These calculated values have been blurred a little, so none is exact

Calculations on a single C vacancy immediately neighbouring substitutional P on the Si site in 4H-SiC with approximate HSE06 yield an energy of the +1/0 transition above the valence band top of 1.63 eV.

With approximate HSE06, we obtain for the N_O-V_Al pair in θ-Al2O3 (remark: N_O–v_Al(+4) may not be converged; N_O–v_Al can rearrange into a lower defect; the host may rearrange around v_Al(+1)) a charge-conserving binding energy for N_O(+3) + v_Al(+1) → N_O–v_Al(+4) of 6.43 eV.

Calculations on the F_O-H_i complex in monoclinic HfO2 in P21/c with approximate HSE06 yield a ε(0/-2) above the valence band maximum of 6.12 eV.